Machine-learning estimates, not calculations

Q: What does estimated r2SCAN give for interstitial Ru atoms carrying total charge +2 in tetragonal ZrO2?
A: The rate-limiting migration barrier is 2.56 eV.

Task: estimate the ML-HSE06 result for an empty O lattice site as a nearest neighbour of W at a site normally held by Hf in Hf0.5Zr0.5O2 in hafnia's polar orthorhombic form, with Hf and Zr in alternate (001) planes (remark: shallow levels aren't counted).
Answer: ε(+4/+3) referenced to the valence band edge 2.84 eV

Task: estimate the ML-predicted HSE06 result for Al on C's site next to P on C's site in 4H-SiC [P63mc].
Answer: binding energy (positive if they attract) (Al_C(+1) + P_C(+1) → Al_C–P_C(+2)) -0.11 eV

Task: estimate the ML-HSE06 result for a nearest-neighbor pair of a Fe_i interstitial and tantalum at an aluminum site in α-Al2O3.
Answer: binding energy when E_F lies at the valence band's top -2.1 eV

Task: estimate the ML-estimated HSE06 result for the W_Hf substitutional defect and W on the Hf sublattice on neighbouring sites in polar orthorhombic HfO2 (remark: shallow levels aren't counted).
Answer: CBM-referenced depth of ε(+1/0) 2.52 eV

Task: estimate the surrogate HSE06 result for the In_B-P_B pair in cubic BN (remark: shallow levels aren't counted).
Answer: 0/-2 charge-state transition energy above the VBM 5.56 eV

Task: estimate the surrogate HSE06 result for a single Cu interstitial next to one P atom in place of a host Si atom in α-quartz SiO2.
Answer: binding energy for all-neutral constituents 3.88 eV

Task: estimate the ML-estimated HSE06 result for the Mn_Ga-O_i complex in wurtzite GaN.
Answer: energy lowering upon pairing, Mn_Ga(+1) + O_i(0) → Mn_Ga–O_i(+1) 0.87 eV

Q: What does ML-predicted HSE06 give for a nearest-neighbor pair of a chromium interstitial and a chlorine atom at an interstitial site in zinc-blende ZnSe [F-43m] (remark: shallow levels aren't counted)?
A: The ε(+1/0) measured down from the conduction band edge is 1.46 eV.

Task: estimate the surrogate HSE06 result for a single Te atom replacing Ge next to the Co_i defect in germanium.
Answer: binding energy (positive if they attract) (Te_Ge(+2) + Co_i(+1) + 2 e⁻ → Te_Ge–Co_i(+1)) -0.12 eV

Task: estimate the estimated HSE06 result for an extra Co atom between lattice sites in the first coordination shell of an extra Ni atom between lattice sites in silicon.
Answer: binding energy with the Fermi level at the valence band's top 0.11 eV

Task: estimate the ML-HSE06 result for the nearest-neighbour pair of one S atom in place of a host C atom and one Cu atom in an interstitial position in diamond (remark: shallow levels aren't counted).
Answer: location of ε(+3/+2) above the valence band edge 0.48 eV

Task: estimate the ML-predicted HSE06 result for Be on Hf's site next to Mg on Si's site in HfSiO4 [I41/amd].
Answer: complex binding energy for total charge -1 1.97 eV

Q: What does ML-HSE06 give for the -3 state of vacancy-assisted Lu on Ga sites (with V_Ga) in zinc-blende GaAs?
A: The migration barrier is 2.25 eV.

Q: What does ML-HSE06 give for a nearest-neighbor pair of substitutional Sr on the Ge sublattice and F at an O site in quartz-type GeO2?
A: The Fermi-level-dependent binding energy at the host's own trapped hole's level is 0.49 eV.

Q: What does estimated HSE06 give for a complex of a Sr_Al substitution and a C_i interstitial in wurtzite AlN (remark: shallow levels aren't counted)?
A: The transition level below conduction band (-2/-3) is 1.1 eV.